ML-estimated highest Raman-active frequency of Ca1 Cr1 O6 Te1 at 300 K: 737 cm⁻¹